Within ML-r2SCAN+U, the (10-1) surface of Mn7Fe16O32 [P-1] is found to have an ionization potential (IP) of 5.02 eV.